{"compound": "NaGaSe2", "space_group": "P63/mmc", "system": "temperature: 300", "method": "ML-DFT-r2SCAN", "Tr(κ_L)/3 of the isotopically pure material at 300 K (BTE, r2SCAN functional) [W m-1 K-1]": 1.78}
{"compound": "CrGeMoO6", "space_group": "P-421m", "system": "temperature: 300", "method": "ML-DFT-r2SCAN", "Tr(κ_L)/3 of the isotopically pure material at 300 K (BTE, r2SCAN functional) [W m-1 K-1]": 22.1}